silver cobalt strontium fluoride AgCoSrF6 [P-31c, #163] | ML-r²SCAN+U | modulus of rigidity (G): 14.1 GPa
hexagonal NdGa2 (10-11) deposited on cubic GaP (110) | ML-r²SCAN+rVV10 (remark: this method failed a lab check) | interface separation energy: 1.46 J/m2
Er6In2Ga intermetallic [P-31m, #162] | ML-DFT-r2SCAN | intraband plasma frequency: 2.11 eV
Ta6IrPd intermetallic [Pm-3, #200], (201) facet | ML-DFT-r2SCAN | work function Φ: 4.25 eV
CaPtSb [F-43m], (100) surface | ML-r²SCAN+rVV10 | work function Φ: 3.96 eV
Y2O2CN2 [P-3m1, #164] | ML-DFT-HSE06 | electronic contribution to the dielectric constant: 3.60
glassy SiSrTiON (18.3 at.% Si, 13.7 at.% Sr, 9.5 at.% Ti, 36.9 at.% O and 21.6 at.% N) | an ML model of a learned potential | mass per unit volume: 3.65 g cm⁻³
SrGe2As2 [P63/mmc, #194], neutral Sr vacancy defect (Vac_Sr), in the strontium-rich limit | ML-DFT-r2SCAN | defect formation enthalpy ΔHf: 2.76 eV